Surrogate-model predictions

TaN(10-10) (P-6m2) on Sc2C(01-11) (P-3m1)
functional: surrogate r²SCAN+rVV10
work of separation (WoS): 2.62 J m⁻²

Ca(001) coating on MgO(110) (rock salt structure)
functional: surrogate r²SCAN+rVV10
remark: this method failed a lab check: a work of adhesion's change between two substrates
interfacial cleavage energy: 1.68 J m⁻²

Co2Si(001) (Pnma) on WTe2(001) (Pmn21)
functional: surrogate r²SCAN+rVV10
work of separation (WoS): 1.02 J m⁻²

Tl(10-10) (P63/mmc) on Mo3B2(100) (P4/mbm)
functional: surrogate r²SCAN+rVV10
work of separation (WoS): 2.04 J m⁻²

AgGaS2(110) (I-42d) on Li2O(111) (Fm-3m)
functional: surrogate r²SCAN+rVV10
work of separation (WoS): 0.28 J m⁻²

CsAgO(110) (I4/m) on PbSe(100) (Fm-3m)
functional: surrogate r²SCAN+rVV10
work of separation (WoS): 0.41 J m⁻²

InTe(100) (Fm-3m) on YB12(110) (Fm-3m)
functional: surrogate r²SCAN+rVV10
work of separation (WoS): 1.44 J m⁻²

BaAg5(0001) (P6/mmm) on KN3(100) (I4/mcm)
functional: surrogate r²SCAN+rVV10
remark: this method failed a lab check: work of separation
work of separation (WoS): 0.61 J m⁻²

ErNiSb(110) (F-43m) on InAs(110) (F-43m)
functional: surrogate r²SCAN+rVV10
work of separation (WoS): 1.82 J m⁻²

Fe(110) coating on Sr-ended SrVO3(001) (cubic perovskite structure)
functional: surrogate r²SCAN+rVV10
remark: this method has passed no lab check, and failed one on pairs that react
interfacial cleavage energy: 1.21 J m⁻²

Mg(10-10) (P63/mmc) on VB2(10-11) (P6/mmm)
functional: surrogate r²SCAN+rVV10
work of separation (WoS): 2.17 J m⁻²

Hf2Te(100) (C2/m) on ThP(100) (Fm-3m)
functional: surrogate r²SCAN+rVV10
work of separation (WoS): 1.39 J m⁻²

Ca2Si(100) (Pnma) on LiNbO2(0001) (P63/mmc)
functional: surrogate r²SCAN+rVV10
work of separation (WoS): 1.44 J m⁻²

Li(110) (Im-3m) on TmMg(110) (Pm-3m)
functional: surrogate r²SCAN+rVV10
work of separation (WoS): 1.44 J m⁻²

Pt(111) on LiYF4(112) (scheelite structure)
functional: surrogate r²SCAN+rVV10
remark: this method failed a lab check: a work of adhesion's change between two substrates
interfacial cleavage energy: 0.52 J m⁻²

HfN(100) (Fm-3m) on Sc2C(01-11) (P-3m1)
functional: surrogate r²SCAN+rVV10
work of separation (WoS): 3.46 J m⁻²

TaSb2(001) (C2/m) on LuVO4(110) (I41/amd)
functional: surrogate r²SCAN+rVV10
remark: this method failed a lab check: work of separation
work of separation (WoS): 1.65 J m⁻²

ScPt3(100) (Pm-3m) on BaPd(010) (Cmcm)
functional: surrogate r²SCAN+rVV10
work of separation (WoS): 2.06 J m⁻²

Hf2Te(001) (C2/m) on TiAl3(112) (I4/mmm)
functional: surrogate r²SCAN+rVV10
work of separation (WoS): 1.63 J m⁻²

Ga2O3(100) (C2/m) on CuAlTe2(001) (I-42d)
functional: surrogate r²SCAN+rVV10
work of separation (WoS): 0.25 J m⁻²

F-43m BN(110) on P3221 SiO2(10-10)
functional: surrogate r²SCAN+rVV10
work of separation (WoS): 2.33 J m⁻²

V2GaC(10-10) (P63/mmc) on LiZn(100) (Fd-3m)
functional: surrogate r²SCAN+rVV10
work of separation (WoS): 1.72 J m⁻²

Ba2Nb5O9(001) (P4/mmm) on GeTe(110) (Fm-3m)
functional: surrogate r²SCAN+rVV10
remark: this method failed a lab check: work of separation
work of separation (WoS): 1.08 J m⁻²

RbSmO2(10-14) (R-3m) on SiC(110) (F-43m)
functional: surrogate r²SCAN+rVV10
work of separation (WoS): 1.25 J m⁻²

Zr5Ge3(10-10) (P63/mcm) on SrPd2(110) (Fd-3m)
functional: surrogate r²SCAN+rVV10
work of separation (WoS): 3.47 J m⁻²

Pm-3m ScPt3(111) on R-3m Sr3P2O8(0001)
functional: surrogate r²SCAN+rVV10
remark: this method failed a lab check: work of separation
work of separation (WoS): 1.23 J m⁻²

LiTl(100) (Pm-3m) on NdCd(100) (Pm-3m)
functional: surrogate r²SCAN+rVV10
work of separation (WoS): 1.77 J m⁻²

BaWO4(101) (I41/a) on SiC(110) (F-43m)
functional: surrogate r²SCAN+rVV10
work of separation (WoS): 0.7 J m⁻²

BaSe3(100) (P-421m) on BaMg2Bi2(0001) (P-3m1)
functional: surrogate r²SCAN+rVV10
work of separation (WoS): 0.78 J m⁻²

NiAl(110) coating on Y2Si2O7(111) (thortveitite structure)
functional: surrogate r²SCAN+rVV10
remark: this method failed a lab check: a work of adhesion's change between two substrates
interfacial cleavage energy: 0.93 J m⁻²

AuSn4(110) (Ccce) on CdCl2(0001) (R-3m)
functional: surrogate r²SCAN+rVV10
remark: this method failed a lab check: work of separation
work of separation (WoS): 0.19 J m⁻²

LuRh2(111) (Fd-3m) on RuTe2(111) (Pa-3)
functional: surrogate r²SCAN+rVV10
remark: this method failed a lab check: work of separation
work of separation (WoS): 2.86 J m⁻²